Q: What does ML-r²SCAN give for Sc$_{3}$AsSb$_{2}$(131) surface (space group C2/c, #15)?
A: The surface energy is 0.60 J m⁻².

Q: What does ML-r²SCAN give for Ti$_{12}$Co$_{3}$Cu$_{5}$ (space group R3, #146)?
A: The ΔE$_{f}$ is -0.12 eV per atom.